Estimated by a model fitted to DFT

Within ML-predicted HSE06, the nearest-neighbour pair of an interstitial K atom and one W atom in place of a host Hf atom in o-HfO2 in Pca21 is found to have a binding energy (positive if they attract) (between neutral defects) of 1.46 eV.

A complex of Ge occupying one Si site and N at an interstitial site at nearest-neighbour separation in α-quartz SiO2 was studied in estimated HSE06, where its charge-neutral pair binding energy equals 0.12 eV.